Predictions of a model fitted to DFT for possibly hypothetical materials.

[ML-r²SCAN] La3Os (space group Pnma): plasma frequency = 1.93 eV
[ML-r²SCAN] Ga7B3(01-1) slab (space group P-1): work function = 4.27 eV
[ML-r²SCAN] Bi2NiVLaSr2O10 (space group P3): bulk modulus = 82 GPa
[ML-BEEF-vdW, on RPBE's structures] AuYBa2O6(101) slab (space group Imm2): adsorption energy of OH by BEEF-vdW = 0.20 eV
[ML-r²SCAN] Mo2Ni6Cr3Mn (space group Fmmm): plasma frequency = 2.62 eV
[ML-r²SCAN] NpCe3Ca4N8 (space group R-3m): mean electron effective mass = 15.4 m_e
[ML-r²SCAN+rVV10] CuB2N3 (space group Cmcm), (010) surface, from the bulk band edges: ionization energy = 5.25 eV
[ML-r²SCAN+rVV10] Mo(110)/V-ended aluminium diboride-structured VB2(0001) (remark: this method failed a lab check): work of separation = 5.78 J/m²
[ML-r²SCAN] rhodium containing dissolved vanadium at 600 kelvin: free energy of segregation to grain boundaries = -0.13 eV
[ML-r²SCAN] Co4La3P4 (space group Immm): shear modulus = 68 GPa
[ML-r²SCAN+rVV10 with HSE06 band edges] monolayer ZrSe3 on Pd(110) (remark: this method failed a lab check): electron barrier = 0.39 eV
[ML-HSE] HfMgO3(01-12) slab (space group R3c), from the bulk band edges: ionization energy = 7.44 eV
[ML-HSE] VOF3 (space group P21/c), F_i (remark: further charges may be stable): transition level above valence band (0/-1) = 3.30 eV
[ML-r²SCAN+rVV10] Pb(100) deposited on InSe(0001) [P-6m2] (remark: this method failed a lab check): work of separation = 0.31 J/m²
[ML-r²SCAN] Pt3Ga on H-terminated diamond(110): interface energy = 0.48 J/m²
[ML-r²SCAN] ZrSnCa2O6 (space group P-1), neutral V_O, O-rich: formation energy = 5.08 eV